Surrogate-model predictions

Crystal, Functional, Remark, Work of separation [J/m²]
Ti2AlC (0001) on a SrMg2As2 (10-11) substrate, estimated r2SCAN+rVV10, this method failed a lab check: work of separation, 1.8